Machine-learning estimates, not calculations

ML-estimated r2SCAN run on SiC in F-43m, Bi on C moving with a neighbouring V_C, q = -2, 3C finished: kinetic barrier to long-range diffusion = 4.99 eV
surrogate HSE06 run on monoclinic HfO2 in P21/c, first-neighbour pair formed by Ba occupying one Hf site and Sr substituting for Hf finished: binding energy (positive if they attract) (Fermi level at the host's own trapped hole's level) = 0.34 eV
ML-HSE06 run on α-quartz SiO2, niobium atom occupying a silicon site next to phosphorus substituting for silicon finished: binding energy of the complex formed via Nb_Si(0) + P_Si(-1) → Nb_Si–P_Si(-1) = 1.51 eV